Q: What does ML-r2SCAN+rVV10 shifted to the HSE06 gap give for orthorhombic CsKLi₄Sb₂ (space group Pmm2, #25)?
A: The n_∞ is 2.5.

Task: estimate the ML-r2SCAN shifted to the HSE06 gap + SOC result for monoclinic Zn₂BeCl₆ (space group C2/c, #15).
Answer: n_∞ 1.7

Task: estimate the ML-r2SCAN shifted to the HSE06 gap result for Rb3GdU2O9 (space group P-3m1).
Answer: n_∞ 2.0

Task: estimate the ML-r2SCAN shifted to the HSE06 gap result for tetragonal Y₂MgZrO₆ (space group I4/mmm, #139).
Answer: n_∞ 2.0

Q: What does ML-r2SCAN shifted to the HSE06 gap give for tetragonal LiMg₆ScS₈ (space group P4/mmm, #123)?
A: The n_∞ is 2.3.

Task: estimate the ML-r2SCAN+rVV10 shifted to the HSE06 gap result for triclinic C₈H₁₀N₄O₄S (space group P1̄, #2).
Answer: n_∞ 1.8

Q: What does ML-r2SCAN shifted to the HSE06 gap give for rhombohedral Li₄NBr (space group R3̄m, #166)?
A: The n_∞ is 2.0.

Task: estimate the ML-r2SCAN+U shifted to the HSE06 gap result for triclinic Cu₃Re₂O₁₀ (space group P1̄, #2).
Answer: n_∞ 2.0

Task: estimate the ML-r2SCAN+rVV10 shifted to the HSE06 gap result for Li2AgSb (space group Cmcm).
Answer: n_∞ 3.6

Task: estimate the ML-r2SCAN+U shifted to the HSE06 gap result for triclinic Li₄Fe₉O₁₇ (space group P1, #1).
Answer: n_∞ 2.4

Q: What does ML-r2SCAN shifted to the HSE06 gap give for cubic Fr₂KScF₆ (space group Fm3̄m, #225)?
A: The n_∞ is 1.53.

Q: What does ML-r2SCAN shifted to the HSE06 gap give for orthorhombic As (space group Pbam, #55)?
A: The n_∞ is 3.5.

Task: estimate the ML-r2SCAN+rVV10 shifted to the HSE06 gap result for orthorhombic ZnAlMoS₄ (space group Imm2, #44).
Answer: n_∞ 2.8

Task: estimate the ML-r2SCAN shifted to the HSE06 gap result for trigonal GaPaTiO₆ (space group P3̄1c, #163).
Answer: n_∞ 2.2

Task: estimate the ML-r2SCAN shifted to the HSE06 gap result for K2TiF6 (space group P-3m1).
Answer: n_∞ 1.53

Task: estimate the ML-r2SCAN+rVV10 shifted to the HSE06 gap result for triclinic HoSiH₁₇C₉N₃O (space group P1̄, #2).
Answer: n_∞ 1.7

Q: What does ML-r2SCAN shifted to the HSE06 gap give for monoclinic Rb₅NpO₆ (space group C2/m, #12)?
A: The n_∞ is 1.8.

Task: estimate the ML-r2SCAN shifted to the HSE06 gap + SOC result for monoclinic Bi₂OS₂ (space group C2/m, #12).
Answer: n_∞ 3.0

Task: estimate the ML-r2SCAN shifted to the HSE06 gap result for BaAl2Se3Te (space group P1).
Answer: n_∞ 2.3

Task: estimate the ML-r2SCAN shifted to the HSE06 gap result for Ba3BeAs2IrRuO14 (space group P-1).
Answer: n_∞ 2.1

Task: estimate the ML-r2SCAN+rVV10 shifted to the HSE06 gap result for C4H2Cl2N2 (space group P21/c).
Answer: n_∞ 1.8

Task: estimate the ML-r2SCAN shifted to the HSE06 gap result for natisite-type Li₂TiGeO₅.
Answer: n_∞ 1.8

Task: estimate the ML-r2SCAN+rVV10 shifted to the HSE06 gap result for C8H24Cl2PdN4O8 (space group P-1).
Answer: n_∞ 1.6

Task: estimate the ML-r2SCAN shifted to the HSE06 gap result for monoclinic AgPS₂ (space group P2₁, #4).
Answer: n_∞ 2.7

Task: estimate the ML-r2SCAN+U+rVV10 shifted to the HSE06 gap result for tetragonal Sr₂FeO₃Br (space group P4/nmm, #129).
Answer: n_∞ 2.0

Q: What does ML-r2SCAN+rVV10 shifted to the HSE06 gap give for monoclinic Cs₂BeI₄ (space group P2₁/m, #11)?
A: The n_∞ is 1.8.

Task: estimate the ML-r2SCAN+rVV10 shifted to the HSE06 gap result for C3H4N2OS (space group Fdd2).
Answer: n_∞ 1.8

Task: estimate the ML-r2SCAN+rVV10 shifted to the HSE06 gap result for triclinic Rb₂Ag₂HfSeS₃ (space group P1, #1).
Answer: n_∞ 2.2

Q: What does ML-r2SCAN+rVV10 shifted to the HSE06 gap give for orthorhombic LaI₃ (space group Cmcm, #63)?
A: The n_∞ is 2.3.

Task: estimate the ML-r2SCAN+rVV10 shifted to the HSE06 gap result for CsLuTa6Cl18 (space group P-31c).
Answer: n_∞ 2.3

Task: estimate the ML-r2SCAN shifted to the HSE06 gap result for AgFeTiSe4 (space group P-1).
Answer: n_∞ 3.7

Q: What does ML-r2SCAN shifted to the HSE06 gap give for triclinic Nd₆Gd₅Y₅O₂₄ (space group P1̄, #2)?
A: The n_∞ is 2.0.